Approximate values from a learned model for materials that may not exist (not simulated directly):

[ML-DFT (r2SCAN)] Be1 Si2 in Cmcm, no. 63, neutral vacant Be site, beryllium-rich environment: ΔEf = 1.15 eV